| compound | space group | functional | estimated band gap [eV] |
|---|---|---|---|
| Ga1 Re2 Y3 | P-3m1, #164 | ML-r2SCAN | 0.00 |